Output of a DFT surrogate for real and hypothetical materials (not first-principles results)

[ML-r²SCAN+D3] non-crystalline gallium-arsenic-tellurium (18 at.% Ga, 29 at.% As and 53 at.% Te) (remark: a learned potential made the glass): formation energy = -0.05 eV per atom
[ML-r2SCAN meta-GGA] non-crystalline Al19.4La17.8Si2.4O60.5 (remark: a learned potential made the glass): formation energy = -3.39 eV per atom
[ML-r2SCAN meta-GGA] La-Bi-Mg-O glass (cation ratio La:Bi:Mg = 56:37:7) (remark: a learned potential made the glass): formation energy = -2.47 eV per atom
[ML-r2SCAN meta-GGA] amorphous Sb63Mg37 oxynitride with 23% N (remark: a learned potential made the glass): formation energy = -1.71 eV per atom